Machine-learning estimates, not calculations

ML-HSE06 hybrid DFT gives the Li-Sn pair (Li_{i}–Sn_{Ga}) in β-Ga2O3 a complex binding energy for n-type limit, EF = Ec (> 0 is attractive) of -0.27 eV.